{"formula": "Mn₂MgAg₂O₆", "sg": "R3̄, #148", "xc": "ML-r2SCAN+U", "formation energy [eV per atom]": -1.65}
{"formula": "Ag₃Ir", "sg": "Fm3̄m, #225", "xc": "ML-DFT (PBEsol)", "phonon-limited resistivity at 300 K [μΩ cm]": 6.8}
{"formula": "Fr2AgVCl6", "sg": "C2/m", "case": "(010) surface, from the bulk band edges", "xc": "ML-r2SCAN+U", "ionization energy [eV]": 6.06}
{"formula": "HgGaSbTe", "sg": "R3m", "case": "interstitial Br", "xc": "an ML model of the study of a defect (r2SCAN+rVV10, against HSE06's band edges)", "remark": "further charges may be stable", "defect's formation energy in mid-gap, under the growth that favours it [eV]": 2.00}
{"formula": "TaTiSrNaN₄", "sg": "P4/nmm, #129", "xc": "ML-DFT (r2SCAN)", "bulk modulus [GPa]": 115}
{"formula": "Co₃Se₂S₂", "sg": "C2/m, #12", "xc": "ML-hybrid DFT (HSE06)", "predicted band gap [eV]": 0.07}
{"formula": "SmPrSe₃(101̄4) surface", "sg": "R3̄, #148", "xc": "ML-r2SCAN+rVV10", "surface energy [J/m²]": 0.62}
{"formula": "ordered MgTe₀.₅Se₀.₅", "sg": "Cm, #8", "case": "Br_Se", "xc": "ML-hybrid DFT (HSE06)", "remark": "further charges may be stable", "transition level above valence band (0/-1) [eV]": 3.03}